Estimates, from a fitted model

For each compound: ML-estimated melting point [kelvin]; ML-estimated volume per atom [Å³]; ML-estimated hardness [GPa]; ML-estimated thermal conductivity k [W/(m K)]
CeN2, 2171 13.0 12.0 10.9
AuGe, 680 18.7 2.04 37.7
Sc26In9Ru8, 1433 21 5.3 2.13
Hf0.04Zr0.96Se0.9, 2125 20 4.69 4.12
NaHf2F9, 1133 14.4 3.38 2.10
CaTi2, 1308 24 1.75 18.6
SmScSe3, 1684 24 2.77 1.19
TlCuI3, 626 35 0.75 0.384
TlPd2I5, 612 34 0.98 0.61
Cs10Ge3F22, 869 21 1.40 0.59
Sr3LiGd4Cl19, 930 25 1.15 1.04
Li7PS6, 1134 17.3 2.09 2.16
Cs3SmCl6, 1111 39 0.60 0.62
CrTe2I7, 595 39 0.91 0.57
ScGa2BiPd, 1070 19.7 3.23 17.1
K9NaNd3Br19, 870 36 0.462 0.56